Neural-network predictions for possibly hypothetical materials (not first-principles results)

At the ML-r²SCAN+rVV10 level, tetragonal Bi2O2Se(112)/rhombohedral RbNdS2(0001) (remark: this method failed a lab check) shows a work of separation W_sep of 0.43 J m⁻².
According to ML-r²SCAN, Be and Si on each other's sites in Ni2Be2Si in P3m1 (charge: 0) has an E_f (close antisite pair) of 0.49 eV.
According to ML-r²SCAN, Ru with Zr in solid solution (600 K) has a free energy change per solute atom on segregation from the bulk to grain boundaries of -0.64 eV.
At the ML-r²SCAN+rVV10 level, melt-quenched amorphous Ta–Ge–Se–S (24 at.% Ta, 17 at.% Ge, 40 at.% Se and 19 at.% S) (remark: a learned potential made the glass) shows a mass density ρm of 6.32 g/cm3.
According to ML-r²SCAN+rVV10, tetragonal BaSrTi2O6(110) [perovskite (100)]/rhombohedral RbLaSe2(10-14) (remark: this method failed a lab check) has a work of separation W_sep of 1.08 J m⁻².
At the ML-r²SCAN level, the (100) cubic KSbF6 surface shows a surface formation energy of 0.14 J m⁻².
At the ML-r²SCAN level, the interface between Rh2Ge and Si(110) shows an interfacial energy σ of -0.82 J m⁻².
According to ML-r²SCAN+rVV10, the (001) Ca2SnS4 surface in Pbam has an E_vac − E_VBM of 5.86 eV.
According to ML-RPBE, the (001) surface of Y2Pd5Cu5 in Pmmm has a ΔE_H (RPBE) of -0.49 eV.
According to ML-r²SCAN+rVV10, the (100) surface of SiO2 in Pa-3 has a surface formation energy of 1.18 J m⁻².
According to ML-r²SCAN+rVV10, monolayer MoSe2 on TaSe2 has an unrelaxed interfacial cleavage energy of 0.32 J m⁻².
According to ML-r²SCAN, Ca2Pd3Sn2 in R3m has a plasma frequency ωp of 4.30 eV.